These notes report only estimates from a machine-learned model of what the named methods would give, not calculations or measurements. Some random noise has been added.

Next is one In atom in place of a host Si atom at an interface site in the Ga/Si(001) stack (remark: an idealized interface), where ML-DFT-r2SCAN puts the segregation energy (minimum dopant energy over interface sites minus its energy within the semiconductor) at -1.6 eV.
The value we adopt for the ML-DFT-HSE06 complex binding energy for neutral defects (positive = bound) of Bi on Ge's site next to interstitial Pt in diamond-cubic Ge (Fd-3m) is 0.5 eV.
For the F-H pair (F_O–H_i) in ZrHfO4 (Pc, ordered mixed crystal), the binding energy (positive if they attract) (between neutral defects) expected from ML-DFT-HSE06 is 0.3 eV.
For the total complex binding energy (summed formation energies of the neutral constituents minus that of the neutral cluster) for a complex of one vacancy and one C and one Te on adjoining lattice sites in diamond cubic silicon (Fd$\bar{3}$m), the ML-DFT-HSE06 value is 3.8 eV.
Estimated work of separation (relaxed separated slabs minus the joined interface, per unit area, with the impurity on its preferred side) for an overlayer of Re(0001) on YVO4(100) (zircon type) with 5.6 C atoms per square nanometre at the buried interface (remark: this method failed a lab check: a work of adhesion's change between two substrates) (ML-r2SCAN+rVV10): 0.9 J m-2.
Checked the ML-DFT-r2SCAN segregation energy (final minus initial energy as the dopant leaves the semiconductor interior for the best interface site) for an interstitial Li atom in the interfacial region of Cd/Si(111) (remark: an idealized interface) and got -0.75 eV.
Property: binding energy (positive if they attract) (between neutral defects); system: the S-Hf pair (S_i–Hf_i) in diamond-cubic germanium (Fd-3m); ML-DFT-HSE06 value: about 1.41 eV.
Turning to Se_As–Pt_i in gallium(III) arsenide, the ML-DFT-HSE06 binding energy (positive if they attract) (between neutral defects) amounts to 0.41 eV.
